Machine-learned estimates follow: all values approximate what the named method would give, and none is a calculation or measurement. Some random noise has been added.

The short answer is that the ML-predicted r2SCAN work of separation (relaxed separated slabs minus the joined interface, per unit area, with the impurity on its preferred side) for Pd(111) deposited over 4.9 atoms/nm² of Cl on BaO-ended cubic perovskite-type BaSnO3(001) (remark: not checked against measurements) is 0.1 J/m2.
For an extra H atom on the monolayer in the first coordination shell of Cd occupying one Te site in monolayer MoTe2, the binding energy (separated minus paired, all defects neutral) expected from ML-predicted HSE06 is 1.72 eV.
If ML-predicted r2SCAN+rVV10 is used for a layer of CuPd(110) on a substrate of rhombohedral perovskite-type LaAlO3(10-14) with 3/4 ML of Cl sandwiched between them (remark: this method failed a lab check: a work of adhesion's change between two substrates), the resulting relaxed separation work is 0.9 J/m².
Based on ML-predicted HSE06, the complex binding energy (sum of the two neutral formation energies minus that of the neutral pair) for Au on a host lattice site directly beside a monovacancy in germanium is estimated at 1.0 eV.
Evaluating the relaxed adhesion energy (work per area to split the interface, minimized over which surface keeps the impurity) for the interface between Cr(110) and N-ended Ti3AlN(001) (antiperovskite structure) containing an amount of N equivalent to 0.38 ML (remark: not checked against measurements) with ML-predicted r2SCAN gives 2.3 J/m2.
If ML-predicted HSE06 is used for a vacancy on the As sublattice and Y occupying one In site in adjacent positions in the In0.5Ga0.5As, with In and Ga in alternate (001) planes (the real alloy is mostly random) lattice, the resulting complex binding energy (sum of the two neutral formation energies minus that of the neutral pair) is 0.1 eV.
If you need the segregation energy (best interface site versus semiconductor bulk, negative values favour pile-up) for an interstitial F atom in the interfacial region of NbGe2/Si(111) (remark: an idealized interface), ML-predicted r2SCAN gives about -1.6 eV.
For the incremental interstitial binding energy for the defect in silicon made by adding an extra Mn atom between lattice sites to a single AlV defect (remark: all defects neutral), the ML-predicted HSE06 value is about 2.6 eV.
The ML-predicted HSE06 prediction for the cluster binding energy (isolated neutral vacancy and dopants minus the neutral cluster) of a vacant site bordered by four Ge in substitutional positions in silicon is about 1.66 eV.
Result for one Co atom in an interstitial position attached to the vacancy-dopant cluster Te2V in germanium, ML-predicted HSE06 level, trapping energy (energy released when the neutral cluster binds one more neutral interstitial): about 2.35 eV.
The table lists the ML-predicted r2SCAN relaxed film-substrate work of separation for the Cu(001)/pseudobrookite-type Ta3N5(110) stack with an amount of C equivalent to 1/3 ML between the layers (remark: not checked against measurements) as 0.8 J/m².
Based on ML-predicted HSE06, the binding energy (neutral pair relative to its separate neutral parts, positive if bound) for an extra Al atom between lattice sites with the Li_Ge substitutional defect as its nearest neighbour in germanium is estimated at 4.1 eV.
The ML-predicted HSE06 functional places the stepwise interstitial binding energy for one Zn atom in an interstitial position held at a monovacancy with four C substituted in its first shell in Si (remark: all defects neutral) at about 4.3 eV.
The ML-predicted HSE06 prediction for the stepwise interstitial binding energy of interstitial Au trapped by a vacant site bordered by three As in substitutional positions in Ge (remark: all defects neutral) is 3.5 eV.
For the C_i defect where Ti2AlN meets Si(110) (remark: an idealized interface), the ML-predicted r2SCAN segregation energy (energy change on moving the dopant from inside the semiconductor to its most stable interface site) is -3.7 eV.
Here the neutral-pair binding energy (positive when the pair is more stable than its separate neutral parts) for a defect pair in zinc-blende GaAs with Cu occupying one Ga site next to Ge substituting for Ga is given by ML-predicted HSE06 as about 1.3 eV.
